| Compound | Theory | Barrier height Φ$_{Bn}$ [eV] |
|---|---|---|
| sodium(110)/Al$_2$SiO$_5$(101) interface | ML-r2SCAN+rVV10 with HSE06 band edges | 1.64 |